Output of a DFT surrogate for materials that may not exist (not calculations).

When the Zn₃Au–Al₂O₃ interface is calculated with ML-r²SCAN (remark: a learned potential made the glass), the unrelaxed work of separation is 0.83 J/m².